Values estimated by a neural network for known or invented materials (not first-principles results).

| Crystal | Method | Remark | Predicted E$_{Tauc}$ [eV] |
|---|---|---|---|
| Y-Si-O-N glass (cation ratio Y:Si = 53:47, N/(N+O) = 0.5) | ML-r²SCAN with HSE06's shift | a learned potential made the glass; this method failed a lab check | 4.1 |
| Si–Te–Se–S glass (22 at.% Si, 5 at.% Te, 15 at.% Se and 58 at.% S) | ML-r²SCAN with HSE06's shift | a learned potential made the glass; this method failed a lab check | 1.9 |
| amorphous Ge43Se14Si43 | ML-r²SCAN with HSE06's shift | a learned potential made the glass; this method failed a lab check | 0.9 |
| SiYHfInO$_{x}$ glass (Si:Y:Hf:In = 34:30:23:13) | ML-r²SCAN with HSE06's shift | a learned potential made the glass; this method failed a lab check | 5.2 |
| aluminum boron oxide glass (Al$_{0.66}$B$_{0.34}$O$_{1.5}$) | ML-r²SCAN with HSE06's shift | a learned potential made the glass; this method failed a lab check | 6.3 |
| ZrPbAlO$_{x}$ glass (Zr:Pb:Al = 53:36:11) | ML-r²SCAN with HSE06's shift | a learned potential made the glass; this method failed a lab check | 3.5 |
| Ge–Si–Te glass (28 at.% Ge, 39 at.% Si and 33 at.% Te) | ML-r²SCAN with HSE06's shift | a learned potential made the glass; this method failed a lab check | 0.7 |
| AlSiGeO$_{x}$ glass (Al:Si:Ge = 37:32:31) | ML-r²SCAN with HSE06's shift | a learned potential made the glass; this method failed a lab check | 5.1 |
| Al–Te–Se glass (6 at.% Al, 39 at.% Te and 55 at.% Se) | ML-r²SCAN with HSE06's shift | a learned potential made the glass; this method failed a lab check | 0.8 |
| Te–S glass (14 at.% Te and 86 at.% S) | ML-r²SCAN with HSE06's shift | a learned potential made the glass; this method failed a lab check | 1.7 |
| Te-Zr-O-N glass (cation ratio Te:Zr = 93:7, N/(N+O) = 0.47) | ML-r²SCAN with HSE06's shift | a learned potential made the glass; this method failed a lab check | 2.5 |
| lanthanum titanium oxide glass (Ti/(La+Ti) = 0.13) | ML-r²SCAN with HSE06's shift | a learned potential made the glass; this method failed a lab check | 4.7 |
| TiNbZrO$_{x}$ glass (Ti:Nb:Zr = 41:31:28) | ML-r²SCAN with HSE06's shift | a learned potential made the glass; this method failed a lab check | 4.2 |
| amorphous Mo47Hf42Al11 oxide | ML-r²SCAN with HSE06's shift | a learned potential made the glass; this method failed a lab check | 4.0 |
| amorphous Ge26S63Se11 | ML-r²SCAN with HSE06's shift | a learned potential made the glass; this method failed a lab check | 2.3 |
| hafnium germanium oxide glass (Hf$_{0.6}$Ge$_{0.4}$O$_{2}$) | ML-r²SCAN with HSE06's shift | a learned potential made the glass; this method failed a lab check | 5.2 |
| tantalum germanium titanium oxide glass (Ge/(Ta+Ge+Ti) = 0.16, Ti/(Ta+Ge+Ti) = 0.03) | ML-r²SCAN with HSE06's shift | a learned potential made the glass; this method failed a lab check | 4.7 |
| BSiYO$_{x}$ glass (B:Si:Y = 45:34:21) | ML-r²SCAN with HSE06's shift | a learned potential made the glass; this method failed a lab check | 6.8 |
| Hf-Al-Si-O-N glass (cation ratio Hf:Al:Si = 67:30:3, N/(N+O) = 0.3) | ML-r²SCAN with HSE06's shift | a learned potential made the glass; this method failed a lab check | 3.9 |
| amorphous Ga28As23S35Se14 | ML-r²SCAN with HSE06's shift | a learned potential made the glass; this method failed a lab check | 1.8 |
| Al–Ge–P glass (57 at.% Al, 9 at.% Ge and 34 at.% P) | ML-r²SCAN with HSE06's shift | a learned potential made the glass; this method failed a lab check | 1.9 |
| amorphous Si37Te28Se35 | ML-r²SCAN with HSE06's shift | a learned potential made the glass; this method failed a lab check | 1.8 |
| amorphous Hf60Zr23Al14Ti3 oxide | ML-r²SCAN with HSE06's shift | a learned potential made the glass; this method failed a lab check | 4.8 |
| W-Zr-O-N glass (cation ratio W:Zr = 96:4, N/(N+O) = 0.67) | ML-r²SCAN with HSE06's shift | a learned potential made the glass; this method failed a lab check | 2.7 |